LuRhGe2 in Pnma, Ge_i migration, path: the easiest; ML-r2SCAN on a learned potential's paths; activation barrier for hopping: 0.4 eV
IrTi8O7 in Cmmm, O_i migration, path: the easiest; ML-r2SCAN on a learned potential's paths; activation barrier for hopping: 1.5 eV
orthorhombic perovskite yttrium scandate, migration of the O vacancy, ion charge: -2, path: the easiest; ML-r2SCAN on a learned potential's paths; activation barrier for hopping: 0.5 eV
Si2ON2 in Imm2, N migration by the vacancy mechanism, charge: 3, path: the easiest; ML-HSE06 on a learned potential's paths; activation barrier for hopping: 2.1 eV
Mg2ZnUO6 in Fm-3m, Zn_i migration, ion charge: 2, path: the easiest; ML-HSE06 on a learned potential's paths; activation barrier for hopping: 0.5 eV
pseudo-hollandite TlCr5S8, migration of the S vacancy, ion charge: -2, path: the easiest; ML-r2SCAN+rVV10 on a learned potential's paths; activation barrier for hopping: 1.3 eV
GdAu3O6 in P-3m1, migration of the Au vacancy, ion charge: 2, path: the easiest; ML-r2SCAN on a learned potential's paths; activation barrier for hopping: 1.6 eV
Ba2CaWN4 in Fddd, Ca_i migration, ion charge: 2, path: the easiest; ML-HSE06 on a learned potential's paths; activation barrier for hopping: 0.7 eV